Rough figures, taken from calculations and perturbed at random

Crystal	Symmetry	Case	Theory	Remark	Result
2H-MoS2	P63/mmc	F on S's site next to W on Mo's site	approximate HSE06	-	transition level above valence band (0/-1) 1.79 eV
diamond cubic silicon	#227	Ge_Si-N_i associate	approximate HSE06	-	transition level above valence band (0/-1) 0.75 eV
diamond-cubic Ge	Fd-3m	N on Ge's site	approximate HSE06	-	transition level above valence band (+1/0) 0.37 eV
monoclinic hafnium oxide	#14	Ba_Hf-Cu_i associate	approximate HSE06	-	transition level above valence band (+1/0) 1.03 eV
monoclinic ZrO2	P21/c	Ca on Zr's site next to Y on Zr's site	approximate HSE06	the host may rearrange around Ca_Zr–Y_Zr(0); the host may rearrange around Ca_Zr–Y_Zr(-1)	transition level above valence band (0/-1) 1.08 eV
wurtzite gallium nitride	#186	Ca_Ga-Ge_Ga associate	approximate HSE06	-	transition level above valence band (+1/0) 0.34 eV
rutile SnO2	P42/mnm	F on O's site next to In on Sn's site	approximate HSE06	-	transition level above valence band (+1/0) 0.71 eV
h-BN	P63/mmc	O on N's site next to Si on B's site	approximate HSE06	-	transition level above valence band (+1/0) 2.49 eV
ordered Hf0.5Zr0.5O2	#7	N_O-Sr_Hf associate, an ordered alloy	approximate HSE06	the host may rearrange around N_O–Sr_Hf(+3)	transition level above valence band (+3/+2) 0.51 eV
wurtzite aluminum nitride	-	Zn_Al-V_Al associate	approximate HSE06	Zn_Al–v_Al can rearrange into a lower defect	transition level above valence band (-2/-3) 3.33 eV
bixbyite yttrium oxide	-	Ca_Y-Hf_Y associate	approximate HSE06	-	transition level above valence band (+1/0) 0.07 eV
4H-silicon carbide	-	Cl_C-Ga_Si associate	approximate HSE06	-	transition level above valence band (+1/0) 2.09 eV
zircon-type ZrSiO4	-	P_Si-H_i associate	approximate HSE06	-	transition level above valence band (+2/0) 4.78 eV
cubic Sc2O3	Ia-3	Mg on Sc's site next to N on O's site	approximate HSE06	-	transition level above valence band (0/-1) 2.37 eV
zinc-blende SiGe	F-43m	Si vacancy, an ordered alloy	approximate HSE06	-	transition level above valence band (0/-1) 0.78 eV
rutile germanium dioxide	-	Sb_Ge-V_O associate	approximate HSE06	at or just beyond a band edge in HSE06	transition level above valence band (+1/0) 4.23 eV
2H-WSe2	P63/mmc	N on Se's site next to Nb on W's site	approximate HSE06	-	transition level above valence band (0/-1) 0.12 eV
α-alumina	#167	Ga_Al-V_Al associate	approximate HSE06	Ga_Al–v_Al(+3) can rearrange into a lower defect; Ga_Al–v_Al(+2) can rearrange into a lower defect; Ga_Al–v_Al can rearrange into a lower defect	transition level above valence band (+3/+2) -0.46 eV
bixbyite indium oxide	-	Zn_In-F_i associate	approximate HSE06	Zn_In–F_i(0) can rearrange into a lower defect; the host may rearrange around Zn_In–F_i(0); Zn_In–F_i can rearrange into a lower defect	transition level above valence band (0/-1) 1.06 eV